Estimated by a model fitted to DFT

[estimated HSE06] Si-I, complex of palladium substituting for silicon and an extra, interstitial oxygen atom: E_B (neutral) = 0.57 eV
[ML-predicted HSE06] bixbyite In2O3, P on the O sublattice and the Zr-on-In substitution on neighbouring sites: E_B (neutral) = 0.9 eV
[estimated HSE06] germanium, complex of bismuth substituting for germanium and an extra, interstitial nitrogen atom: binding energy (positive if they attract) (between neutral defects) = 0.95 eV
[surrogate HSE06] wurtzite AlN [P63mc], one Zr atom in place of a host Al atom paired with As substituting for N at nearest-neighbour distance: binding energy for E_F pinned at the valence band's top = -0.91 eV